{"compound": "β-(AlxGa1−x)2O3 (x = 0.625)–β-(AlxGa1−x)2O3 (x = 0.25) heterointerface (substrate: β-Ga2O3(001))", "method": "an ML model of a dielectric-dependent hybrid+SOC", "remark": "this method failed a lab check", "electron barrier from the first layer into the second [eV]": -0.7}
{"compound": "β-In0.5Ga1.5O3/β-Al1.5Ga0.5O3 on β-Al0.75In0.5Ga0.75O3(−201)", "method": "an ML model of a dielectric-dependent hybrid+SOC", "remark": "this method failed a lab check", "electron barrier from the first layer into the second [eV]": 1.2}
{"compound": "SrxPb1−xTiO3 (x = 0.5)–AgTaO3 heterointerface (substrate: Sr0.5Pb0.5HfO3(001))", "method": "an ML model of a dielectric-dependent hybrid+SOC", "remark": "this method failed a lab check", "electron barrier from the first layer into the second [eV]": 0.3}
{"compound": "AgTaO3–BiAlxGa1−xO3 (x = 0.5) heterointerface (substrate: PbTiO3(001))", "method": "an ML model of a dielectric-dependent hybrid+SOC", "remark": "this method failed a lab check", "electron barrier from the first layer into the second [eV]": -0.2}
{"compound": "BaxPb1−xHfO3 (x = 0.5)–SrZrxHf1−xO3 (x = 0.75) heterointerface (substrate: NaTaS3(001))", "method": "an ML model of a dielectric-dependent hybrid+SOC", "remark": "this method failed a lab check", "electron barrier from the first layer into the second [eV]": 1.1}
{"compound": "β-In0.25Ga1.75O3/β-Al0.25In0.5Ga1.25O3 on β-Al0.25Ga1.75O3(−201)", "method": "an ML model of a dielectric-dependent hybrid+SOC", "remark": "this method failed a lab check", "electron barrier from the first layer into the second [eV]": 0.0}
{"compound": "β-Al1.25In0.5Ga0.25O3–β-AlxIn1−xGaO3 (x = 0.75) heterointerface (substrate: β-Al0.5Ga1.5O3(−201))", "method": "an ML model of a dielectric-dependent hybrid+SOC", "remark": "this method failed a lab check", "electron barrier from the first layer into the second [eV]": -0.1}
{"compound": "β-Al0.75In0.5Ga0.75O3–β-(AlxGa1−x)2O3 (x = 0.25) heterointerface (substrate: β-In0.25Ga1.75O3(−201))", "method": "an ML model of a dielectric-dependent hybrid+SOC", "remark": "this method failed a lab check", "electron barrier from the first layer into the second [eV]": 0.0}
{"compound": "Ba0.5Pb0.5Zr0.25Ti0.75O3–BaxSr1−xTiO3 (x = 0.5) heterointerface (substrate: SrTiO3(001))", "method": "an ML model of a dielectric-dependent hybrid+SOC", "remark": "this method failed a lab check", "electron barrier from the first layer into the second [eV]": 0.1}
{"compound": "YAlO3–PbTiO3 heterointerface (substrate: CaSnO3(001))", "method": "an ML model of a dielectric-dependent hybrid+SOC", "remark": "this method failed a lab check", "electron barrier from the first layer into the second [eV]": -3.2}
{"compound": "KTaO3–BaxPb1−xZrO3 (x = 0.5) heterointerface (substrate: PbSnO3(001))", "method": "an ML model of a dielectric-dependent hybrid+SOC", "remark": "this method failed a lab check", "electron barrier from the first layer into the second [eV]": 1.1}
{"compound": "β-(AlxGa1−x)2O3 (x = 0.375)–β-AlxIn1−xGaO3 (x = 0.75) heterointerface (substrate: β-Al0.25Ga1.75O3(−201))", "method": "an ML model of a dielectric-dependent hybrid+SOC", "remark": "this method failed a lab check", "electron barrier from the first layer into the second [eV]": -0.1}